Compound & Theory & Interface energy [J/m²] \\
\hline
Co$_2$Si/6H-SiC(0001) interface & ML-DFT (r2SCAN) & 1.97 \\
Zr2Si on 6H-SiC(0001) & ML-DFT (r2SCAN) & 1.64 \\
Mo5Si3 on AlN(0001) & ML-DFT (r2SCAN) & 2.73 \\
RhO$_2$/Ga$_2$AsP(001) interface & ML-DFT (r2SCAN) & -2.67 \\
PdTe/O-terminated diamond(001) interface & ML-DFT (r2SCAN) & -0.99 \\
Sc$_5$Sn$_3$/AlN(000-1) interface & ML-DFT (r2SCAN) & 1.53 \\
NbCr$_2$/InAs(001) interface & ML-DFT (r2SCAN) & 0.55 \\
AuGa on N-terminated diamond(001) & ML-DFT (r2SCAN) & 3.39 \\
ZrC/BAs(001) interface & ML-DFT (r2SCAN) & 0.66 \\
Zr$_2$Ni/AlGaN$_2$(0001) interface & ML-DFT (r2SCAN) & -1.34 \\
NbNi$_3$/GaN(0001) interface & ML-DFT (r2SCAN) & 1.92 \\
Sb/AlN(0001) interface & ML-DFT (r2SCAN) & 1.91 \\